CaLi2N(0001) in P3m1, trigonal by ML-r2SCAN+rVV10 → electron work function 3.32 eV
Al3Ir2W3(10-10) in P63/mcm, hexagonal by ML-r2SCAN → electron work function 4.55 eV